Task: estimate the ML-r2SCAN meta-GGA result for Mn2SnTe4 (No. 62) (at 300 K).
Answer: tunnelling percent of conductivity 14.8

Task: estimate the ML-r2SCAN+rVV10 result for ordered Hg0.5Cd0.5Te (No. 160) (at 300 K).
Answer: tunnelling percent of conductivity 7.8

Q: What does ML-r2SCAN+rVV10 give for Cs2SiCl6 (No. 225) (at 300 K)?
A: The tunnelling percent of conductivity is 9.6.

Q: What does ML-r2SCAN+rVV10 give for RbGd2AgSe4 (Cmcm) (at 300 K)?
A: The tunnelling percent of conductivity is 8.2.

Q: What does ML-r2SCAN meta-GGA give for BaSbO2Cl (No. 63) (at 300 K)?
A: The tunnelling percent of conductivity is 4.1.

Task: estimate the ML-r2SCAN meta-GGA result for NiB5O7F3 (Cmc21) (at 300 K).
Answer: tunnelling percent of conductivity 13.7

Task: estimate the ML-r2SCAN meta-GGA result for Ca2CuCrO3S (No. 1) (at 300 K).
Answer: tunnelling percent of conductivity 18.8

Task: estimate the ML-r2SCAN+U result for NiGeF6 (No. 163) (at 300 K).
Answer: tunnelling percent of conductivity 4.2

Task: estimate the ML-r2SCAN+rVV10 result for LiCuInGaTe4 (No. 82) (at 300 K).
Answer: tunnelling percent of conductivity 1.1

Task: estimate the ML-r2SCAN meta-GGA result for GdBi2O4Br (No. 123) (at 300 K).
Answer: tunnelling percent of conductivity 3.1

Task: estimate the ML-r2SCAN meta-GGA result for CaCoRuO6 (No. 163) (at 300 K).
Answer: tunnelling percent of conductivity 4.3

Q: What does ML-r2SCAN meta-GGA give for Sc2O2Se (No. 194) (at 300 K)?
A: The tunnelling percent of conductivity is 2.0.

Task: estimate the ML-r2SCAN meta-GGA result for La3B5HfO14 (P321) (at 300 K).
Answer: tunnelling percent of conductivity 17.5

Task: estimate the ML-r2SCAN+U result for Sr2Ge3Sb6Pb2O24 (P42/mnm) (at 300 K).
Answer: tunnelling percent of conductivity 28.5

Q: What does ML-r2SCAN+rVV10 give for RbGdCdTe3 (Cmcm) (at 300 K)?
A: The tunnelling percent of conductivity is 8.0.

Q: What does ML-r2SCAN meta-GGA give for Th(SO4)(OH)2 (No. 62) (at 300 K)?
A: The tunnelling percent of conductivity is 27.5.

Task: estimate the ML-r2SCAN meta-GGA result for SrCaAg2P2 (No. 164) (at 300 K).
Answer: tunnelling percent of conductivity 4.8

Task: estimate the ML-r2SCAN+U result for NiSi(BO3)2 (R-3) (at 300 K).
Answer: tunnelling percent of conductivity 1.2

Task: estimate the ML-r2SCAN meta-GGA result for Li2BeGa3SnBi3Se13 (No. 121) (at 300 K).
Answer: tunnelling percent of conductivity 19.9

Task: estimate the ML-r2SCAN+U result for Ca2MoZrO6 (No. 14) (at 300 K).
Answer: tunnelling percent of conductivity 11.8

Task: estimate the ML-r2SCAN meta-GGA result for La2MgTi3SnO11 (P21/c) (at 300 K).
Answer: tunnelling percent of conductivity 31.5

Q: What does ML-r2SCAN+U give for dineptunium pentoxide (No. 13) (at 300 K)?
A: The tunnelling percent of conductivity is 6.1.

Task: estimate the ML-r2SCAN meta-GGA result for Pd2As2O7 (No. 15) (at 300 K).
Answer: tunnelling percent of conductivity 5.7

Q: What does ML-r2SCAN+rVV10 give for MnPtO4 (No. 12) (at 300 K)?
A: The tunnelling percent of conductivity is 0.0.

Task: estimate the ML-r2SCAN meta-GGA result for Cu6HfWSe8 (No. 216) (at 300 K).
Answer: tunnelling percent of conductivity 3.2

Task: estimate the ML-r2SCAN+rVV10 result for Be2Si3O8 (No. 5) (at 300 K).
Answer: tunnelling percent of conductivity 3.3

Task: estimate the ML-r2SCAN meta-GGA result for LiRbSeO3 (No. 19) (at 300 K).
Answer: tunnelling percent of conductivity 34.7

Q: What does ML-r2SCAN meta-GGA give for SrGe(AsO4)2 (No. 12) (at 300 K)?
A: The tunnelling percent of conductivity is 13.0.

Task: estimate the ML-r2SCAN+U result for Ba3Fe2MoO9 (No. 186) (at 300 K).
Answer: tunnelling percent of conductivity 18.9

Q: What does ML-r2SCAN+rVV10 give for Cs2Lu2Cd2Te3S3 (No. 2) (at 300 K)?
A: The tunnelling percent of conductivity is 9.7.

Task: estimate the ML-r2SCAN meta-GGA result for Sr3Mo2O8(OH)2 (No. 2) (at 300 K).
Answer: tunnelling percent of conductivity 24.7

Q: What does ML-r2SCAN+U give for ZrV2O6 (No. 2) (at 300 K)?
A: The tunnelling percent of conductivity is 6.9.